{"compound": "monoclinic Ac4GaGeS2", "space_group": "P2/m, no. 10", "method": "ML-r²SCAN+rVV10", "interband ε2 at 1 eV": 16.3}
{"compound": "CaHf3S4", "space_group": "P63mc", "method": "ML-r²SCAN", "rms electron group velocity at EF [×10⁵ m/s]": 3.93}
{"compound": "a-NbGeAsSe (atomic ratio Nb:Ge:As:Se = 5:11:11:73)", "method": "ML-r²SCAN+rVV10", "remark": "a learned potential made the glass", "average bond length d_avg [Å]": 2.401}
{"compound": "hexagonal V4PtC2Ga", "space_group": "P-6m2, no. 187", "method": "ML-r²SCAN", "interband ε2 at 1.5 eV": 34.6}
{"compound": "tetragonal Mn3SnB", "space_group": "P4/mbm, no. 127", "method": "ML-r²SCAN", "interband ε2 at 3 eV": 12.4}
{"compound": "triclinic Zr8Ge3", "space_group": "P-1, no. 2", "method": "ML-r²SCAN", "net spin moment [μB/atom]": 0.000}
{"compound": "orthorhombic Lu2Fe2Co13Ir3", "space_group": "Fmm2, no. 42", "method": "ML-r²SCAN", "visible transmittance T_vis at a film thickness of 10 nm [%]": 18.6}
{"compound": "Mn3V12Cr4IrSe4", "space_group": "Cmmm", "method": "ML-r²SCAN", "reflectivity at the dip wavelength [%]": 52.9}
{"compound": "rhombohedral PuZnAsO", "space_group": "R-3m, no. 166", "method": "ML-r²SCAN", "absolute spin polarisation at the Fermi level [%]": 90.0}
{"compound": "rhombohedral Ba3Lu(BO3)3", "space_group": "R-3, no. 148", "method": "ML-HSE06", "average volume per atom [Å³ per atom]": 14.1}
{"compound": "cubic Ta7MnAl7InFe16", "space_group": "Fm-3m, no. 225", "method": "ML-r²SCAN+SOC", "k-linear conduction-band spin-splitting coefficient [eV Å]": 0.0013}
{"compound": "monoclinic K3Fe(CO)6", "space_group": "P21/c, no. 14", "method": "ML-r²SCAN", "magnon energy bandwidth [meV]": 2.7}
{"compound": "hexagonal Pr2Zn6Sn3", "space_group": "P-62m, no. 189", "method": "ML-r²SCAN", "universal elastic anisotropy (AU)": 0.102}
{"compound": "AgPt2Sn4", "space_group": "C222", "method": "ML-r²SCAN", "CIE L*": 82.6}
{"compound": "KMgScTe3", "space_group": "P1", "method": "ML-r²SCAN+rVV10 shifted to the HSE06 gap", "ideal solar conversion efficiency of a 0.5 micron thick PV cell without phonon-assisted absorption [%]": 15.7}
{"compound": "ScTmCu4ZnSr", "space_group": "P4/mmm", "method": "ML-r²SCAN", "free-carrier plasma energy without interband screening [eV]": 4.82}
{"compound": "CdGe2Se2", "space_group": "P-3m1", "method": "ML-r²SCAN+rVV10", "lowest Drude plasma frequency [eV]": 0.56}
{"compound": "monoclinic boron oxide", "space_group": "Cc, no. 9", "method": "ML-r²SCAN", "elastic modulus c13 [GPa]": 68}
{"compound": "tetragonal LaMg2RhGe", "space_group": "I4mm, no. 107", "method": "ML-r²SCAN", "interband ε2 at 0.75 eV": 34.4}
{"compound": "film of Pd(111) on Co-ended CoSi(111)", "method": "ML-r²SCAN+rVV10", "metal–substrate distance [Å]": 1.47}
{"compound": "orthorhombic RbMoO2F3", "space_group": "Imma, no. 74", "method": "ML-r²SCAN", "hole effective mass along c [m₀]": 12.0}
{"compound": "orthorhombic Zr2AgPt5", "space_group": "Pbam, no. 55", "method": "ML-r²SCAN", "real dielectric function ε1(633 nm)": 20.5}
{"compound": "tetragonal Pb3SnO7", "space_group": "P4/mbm, no. 127", "method": "ML-r²SCAN", "ratio of bulk to shear moduli (K/G)": 3.08}
{"compound": "K2AmNb5O15", "space_group": "Amm2", "method": "ML-r²SCAN", "B [GPa]": 160}